Calculated results with some random noise added

* monoclinic hafnium oxide, complex formed by Ta replacing Hf and Y replacing Hf: approximate HSE association energy (energy released on pairing) for Ta_Hf[+1] + Y_Hf[0] ⇌ (Ta_Hf-Y_Hf)[+1] 0.11 eV
* wurtzite gallium nitride, complex formed by C replacing Ga and C replacing Ga: approximate HSE association energy (energy released on pairing) for C_Ga[+1] + C_Ga[+2] ⇌ (C_Ga-C_Ga)[+3] 0.92 eV
* diamond cubic silicon (Fd-3m), complex formed by a substitutional Au atom and a substitutional B atom: approximate HSE association energy (energy released on pairing) for Au_Si[+1] + B_Si[-1] + h⁺ ⇌ (Au_Si-B_Si)[+1] 0.76 eV
* hexagonal boron nitride, complex formed by a N antisite on the B site and O replacing N: approximate HSE (remark: some electrons of N_B–O_N(-2) may be the host's own; the host may rearrange around N_B(-1)) association energy (energy released on pairing) for N_B[-1] + O_N[-1] ⇌ (N_B-O_N)[-2] 4.87 eV
* beta-gallium oxide (C2/m), complex formed by N replacing O and an O vacancy: approximate HSE association energy (energy released on pairing) for neutral pair from neutral constituents 0.59 eV
* wurtzite zinc oxide, complex formed by N replacing O and S replacing O: approximate HSE (remark: N_O–S_O can rearrange into a lower defect) association energy (energy released on pairing) for N_O[+1] + S_O[0] ⇌ (N_O-S_O)[+1] 1.06 eV
* ZB gallium arsenide, complex formed by In replacing Ga and a Li interstitial: approximate HSE association energy (energy released on pairing) for E_F at midgap -0.35 eV